## Ir (space group Fm-3m), dilute W solute
ML-r²SCAN results
solution energy E_sol (elemental solute reference): -1.21 eV

## TaNb2 (space group Fd-3m), (110) surface
ML-r²SCAN results
surface energy per unit area: 2.45 J m-2

## largely disordered BiCu/HfO2
ML-r²SCAN results
remark: a learned potential made the glass
work of separation with slabs frozen at the interface geometry: 0.31 J m-2

## CdTi(BO3)2 (space group R-3), (3-2-12) surface, from the bulk band edges
ML-HSE results
ionization potential: 8.44 eV

## MnCd5Br12 (space group C2/m, No. 12)
ML-r2SCAN+U+rVV10 results
ΔHf: -1.07 eV/atom

## P63mc ZnO(11-20)/P42/mmc PtS(110) interface
ML-r2SCAN+rVV10 results
remark: this method failed a lab check
work of interfacial separation: 1.02 J m-2

## PbTl4NdCaCl11 (space group P-31c, No. 163)
ML-r2SCAN+rVV10 results
remark: 4f levels left out
predicted VBM–CBM gap: 4.16 eV

## Al2GaCa8 (space group C2/m, No. 12)
ML-r²SCAN results
predicted VBM–CBM gap: 0.00 eV